Neither calculated nor measured, every value below is a machine-learned model's estimate of what the named method would find. Some random noise has been added.

If ML-r2SCAN is used for a substitutional N atom at the interface between amorphous Dy0.9Si0.1O1.55 and SiGe(001) (remark: an idealized interface; a learned potential made the glass), the resulting segregation energy (dopant energy at the best interface site minus that inside the semiconductor) is -1.59 eV.
The ML-r2SCAN result for the interface segregation energy (lowest-energy interface site minus semiconductor bulk site) of interstitial Al at the Lu (hcp)/Si(110) interface (remark: an idealized interface) is about -2.70 eV.
Within ML-r2SCAN, the bulk-to-interface transfer energy (dopant energy at the best interface site minus that in the semiconductor) for interstitial Sc at the plane of contact between Sr and Ge(001) (remark: an idealized interface) comes to -2.7 eV.
The ML-r2SCAN value of the interfacial dopant segregation energy for the Ru interstitial located at the Ge(001)/Li boundary (remark: an idealized interface) is -1.0 eV.
